ML-r2SCAN meta-GGA gives a-SnO₂–TiO₂–Ga₂O₃ (67.7 mol% SnO₂, 24.7 mol% TiO₂, 7.5 mol% Ga₂O₃) (remark: a learned potential made the glass) a DC dielectric constant of 15.9.

ML-r2SCAN meta-GGA predicts that a-SnO₂-In₂O₃-Ga₂O₃ (molar ratio 63.9:18.4:17.7) (remark: a learned potential made the glass) has a DC dielectric constant of 14.4.

ML-r2SCAN meta-GGA predicts that a-Sc₂O₃–Al₂O₃–GeO₂ (33.6 mol% Sc₂O₃, 22.7 mol% Al₂O₃, 43.8 mol% GeO₂) (remark: a learned potential made the glass) has a DC dielectric constant of 12.7.

ML-r2SCAN meta-GGA predicts that a-Nb₃₉Ga₃₃H₂₈ (at.%, mass density 2.004 g cm⁻³) (remark: a learned potential made the glass) has a DC dielectric constant of 16.0.

ML-r2SCAN meta-GGA predicts that a-Ga₂O₃–SnO₂–ZnO–In₂O₃ (27.3 mol% Ga₂O₃, 42.7 mol% SnO₂, 24 mol% ZnO, 6 mol% In₂O₃) (remark: a learned potential made the glass) has a DC dielectric constant of 13.6.

ML-r2SCAN meta-GGA gives amorphous Si72Mg23Ca5 oxide (remark: a learned potential made the glass) a DC dielectric constant of 5.51.

ML-r2SCAN meta-GGA predicts that a-SiO₂–ZrO₂–Nb₂O₅ (63.2 mol% SiO₂, 31.6 mol% ZrO₂, 5.3 mol% Nb₂O₅) (remark: a learned potential made the glass) has a DC dielectric constant of 8.1.

ML-r2SCAN meta-GGA predicts that a-La₂O₃–P₂O₅–Sc₂O₃ (48 mol% La₂O₃, 26 mol% P₂O₅, 26 mol% Sc₂O₃) (remark: a learned potential made the glass) has a DC dielectric constant of 17.4.